Machine-learning estimates, not calculations

4H-silicon carbide (P6₃mc, hexagonal), Sn on the C site complexed with interstitial C / estimated HSE06 (remark: shallow levels aren't counted) / (1+/2+) charge transition level above the VBM 1.37 eV
θ-aluminum oxide, Y on the Al site complexed with interstitial Ni / ML-estimated HSE06 / association energy for (Y_Al-Niᵢ)• from Y_Al× + Niᵢ• (positive = bound) 0.22 eV
m-hafnia, Ca on the Hf site complexed with interstitial N / ML-HSE06 (remark: shallow levels aren't counted) / (3-/1-) charge transition level above the VBM 3.22 eV